Rough figures, taken from calculations and perturbed at random.

For vacancy-assisted diffusion of substitutional Pt on Ag sites in metallic silver (Ag), the approximate DFT (r2SCAN) E$_{form}$(vacancy) is 1.05 eV.
For the E$_{form}$(vacancy) for vacancy-assisted diffusion of substitutional Sn on Al sites in aluminium (Al), the approximate DFT (r2SCAN) value is about 0.5 eV.
For Pd migration by the vacancy mechanism in W (Im-3m, bcc, on W's site, paired with a vacancy of W), we find the approximate DFT (r2SCAN) E$_{form}$(vacancy) to be about 3.6 eV.
The E$_{form}$(vacancy) for vacancy-assisted diffusion of substitutional Au on Ti sites in hcp titanium, according to approximate DFT (r2SCAN), is 2.36 eV.
If you need the E$_{form}$(vacancy) for vacancy-assisted diffusion of substitutional Pd on Nb sites in columbium (Nb), approximate DFT (r2SCAN) gives about 2.93 eV.
The E$_{form}$(vacancy) obtained with approximate DFT (r2SCAN) for Ge migration by the vacancy mechanism in Ni (Fm-3m, fcc, on Ni's site, paired with a vacancy of Ni) is about 1.6 eV.
Within the approximate DFT (r2SCAN) approximation, the E$_{form}$(vacancy) for vacancy-assisted diffusion of substitutional Ga on Ag sites in metallic silver (Ag) takes the value about 0.37 eV.
Based on approximate DFT (r2SCAN), the E$_{form}$(vacancy) for Ge migration by the vacancy mechanism in W (Im-3m, bcc, on W's site, paired with a vacancy of W) is estimated at about 3.3 eV.
For vacancy-assisted diffusion of substitutional Ge on Ni sites in nickel (Ni), the approximate DFT (r2SCAN) E$_{form}$(vacancy) is 1.7 eV.
Approximate DFT (r2SCAN) puts the E$_{form}$(vacancy) for vacancy-assisted diffusion of substitutional Cr on Nb sites in columbium (Nb) at about 3.0 eV.
For vacancy-assisted diffusion of substitutional Pt on Cu sites in copper (Cu), the E$_{form}$(vacancy) at the approximate DFT (r2SCAN) level of theory is about 1.24 eV.
For vacancy-assisted diffusion of substitutional Ti on Ru sites in elemental ruthenium (Ru), the approximate DFT (r2SCAN) E$_{form}$(vacancy) is 2.83 eV.
